Task: estimate the ML-r2SCAN+rVV10 result for I$_{26}$H$_{26}$Br$_2$Gd$_4$O$_2$ (P-1, #2).
Answer: energy separation between the two highest valence bands 0.104 eV

Task: estimate the ML-r²SCAN result for intermetallic La$_2$Al$_3$ (Cmcm, #63).
Answer: density of states at the Fermi level 0.585 per eV per atom

Task: estimate the ML-r2SCAN+rVV10 result for RbMnTeSe (P3).
Answer: reflectivity at 550 nm 15.8 %

Task: estimate the ML-r²SCAN result for Y$_3$SbGa$_3$Ge$_2$ (P-62m, #189).
Answer: volume-normalized absorption cross section of a small nanosphere in water (400–700 nm) 11.5 μm²/μm³

Q: What does ML-r2SCAN+rVV10 give for Sn$_2$SbTe (R-3m, #166)?
A: The lowest plasmon energy is 13.9 eV.

Task: estimate the ML-r2SCAN shifted to the HSE06 gap result for Y$_3$O$_4$I (Cmcm, #63).
Answer: Δn(λ → ∞) 0.038

Q: What does ML-r²SCAN give for gold cadmium aluminum sulfide (AuCd$_2$AlS$_4$) (I-4, #82)?
A: The maximum e$_{31}$,f is 0.48 C/m².

Q: What does ML-r2SCAN+U give for Cu(HSO$_4$)$_2$ (P-1, #2)?
A: The gap to the next-higher conduction band in the same spin channel is 2.79 eV.

Task: estimate the ML-r2SCAN shifted to the HSE06 gap + spin-orbit coupling result for AgInP2O7 (P21/c).
Answer: ν$_d$ 61.9

Q: What does ML-r²SCAN give for Cl$_3$Cu$_3$Sb$_4$ (I-43d, #220) (at 300 K)?
A: The volumetric heat capacity at constant volume is 1.66 MJ/(m³ K).

Q: What does ML-r²SCAN give for intermetallic Mn$_3$AlPd$_{16}$ (Fm-3m, #225)?
A: The cohesive energy per atom with spin-orbit coupling (SOC) is 4.33 eV atom⁻¹.

Q: What does ML-r²SCAN give for Y3Mg2InS8 (R-3m) (at 300 K)?
A: The frequency below which phonons contribute 90% of κ$_L$ is 116 cm-1.